Compound  Symmetry  System  Method  Result
CrBaMnO6  P42nm  at T = 300 K  ML-r2SCAN+U  lattice thermal conductivity κ_pure of isotopically pure material 4.9 W m-1 K-1
Na2PbHgCl6  Cmc21  at 300 K  ML-r2SCAN+rVV10  lattice thermal conductivity κ_pure of isotopically pure material 0.46 W m-1 K-1
TiB31CN31  R3m  temperature: 300  ML-r²SCAN  isotopically pure average lattice thermal conductivity at room temperature (r2SCAN, BTE) 175 W m-1 K-1
Ba3CoO5  I4/mcm  at T = 300 K  ML-r2SCAN+U  lattice thermal conductivity κ_pure of isotopically pure material 1.28 W m-1 K-1
Na2CaCrRe2B9As15  Cm  temperature: 300  ML-r²SCAN  isotopically pure average lattice thermal conductivity at room temperature (r2SCAN, BTE) 9.2 W m-1 K-1
KCr5S8  Cmmm  at T = 300 K  ML-r²SCAN  lattice thermal conductivity κ_pure of isotopically pure material 4.8 W m-1 K-1
Li3Mg2ZnAs3  Imm2  -  ML-r²SCAN  isotopically pure average lattice thermal conductivity at room temperature (r2SCAN, BTE) 3.4 W m-1 K-1
Ba2W3O8  P213  -  ML-r²SCAN  isotopically pure average lattice thermal conductivity at room temperature (r2SCAN, BTE) 2.35 W m-1 K-1